{"compound": "monoclinic K2TiSb2S6", "space_group": "C2/m, no. 12", "method": "ML-r2SCAN+rVV10 shifted to the HSE06 gap", "coefficient of direct absorption for 589 nm light [per μm]": 23.4}
{"compound": "trigonal TlAgPuBr6", "space_group": "P-31c, no. 163", "method": "ML-r2SCAN+rVV10 shifted to the HSE06 gap", "coefficient of direct absorption for 589 nm light [per μm]": 10.5}
{"compound": "CsCeSnSe4", "space_group": "P212121", "method": "ML-r2SCAN+rVV10 shifted to the HSE06 gap", "coefficient of direct absorption for 589 nm light [per μm]": 0.0}
{"compound": "monoclinic LiSr2Al5O10", "space_group": "P21/m, no. 11", "method": "ML-r2SCAN shifted to the HSE06 gap", "coefficient of direct absorption for 589 nm light [per μm]": 0.0}
{"compound": "triclinic RbWF6", "space_group": "P-1, no. 2", "method": "ML-r2SCAN+U shifted to the HSE06 gap", "coefficient of direct absorption for 589 nm light [per μm]": 0.1}
{"compound": "orthorhombic NaSmUO5", "space_group": "Imma, no. 74", "method": "ML-r2SCAN shifted to the HSE06 gap", "coefficient of direct absorption for 589 nm light [per μm]": 0.0}
{"compound": "tetragonal CdMnTi2O6", "space_group": "P42mc, no. 105", "method": "ML-r2SCAN+U shifted to the HSE06 gap", "coefficient of direct absorption for 589 nm light [per μm]": 0.0}
{"compound": "Fr2KLaBr6", "space_group": "Fm-3m", "method": "ML-r2SCAN+rVV10 shifted to the HSE06 gap", "coefficient of direct absorption for 589 nm light [per μm]": 0.0}